| compound | space group | theory | reflectance at the dip minimum [%] |
|---|---|---|---|
| tetragonal Fe-Ni-Zn compound FeNi6Zn | P4/mmm | ML-DFT-r2SCAN | 62.9 |